In$_{2}$HfGeTe$_{6}$ (P$\bar{6}$2m) by ML-r²SCAN => shear modulus G 11.2 GPa